| Crystal | Symmetry | Case | Theory | Remark | Result |
|---|---|---|---|---|---|
| Sc3Co2Ni | P4/mmm | - | ML-r2SCAN | - | absorptive part ε_2 of the interband dielectric function averaged from 800 to 2500 nm 15.9 |
| amorphous Si45Ba29Al19Ca7 oxynitride with 18% N | - | - | ML-r²SCAN with HSE06's shift | a learned potential made the glass; this method failed a lab check | refractive index (633 nm) 1.725 |
| P63/mmc PtSb(10-11) on P6/mmm ScB2(0001) | - | - | ML-r²SCAN+rVV10 | - | d_min (film–substrate) 2.33 Å |
| W2AgNi6 | C2/m | - | ML-r2SCAN | - | mass density 12.6 g/cc |
| amorphous Ge45In13S42 | - | - | ML-r²SCAN+rVV10 | a learned potential made the glass | mean coordination number ⟨r⟩ 3.3 |
| AuErGe | P63/mmc | - | ML-r2SCAN | - | root-mean-square Fermi velocity 4.60 ×10⁵ m/s |
| AlCoNi2 | Fm-3m | - | ML-r2SCAN | - | imaginary part of the dielectric constant due to interband transitions at 1.25 eV 22.4 |
| CaDy2O4 | Pnma | O antisite on the Ca site (O_Ca) | ML-r²SCAN with HSE06 band edges | further charges may be stable; 4f levels left out | acceptor level (0/−1) below E_c 3.58 eV |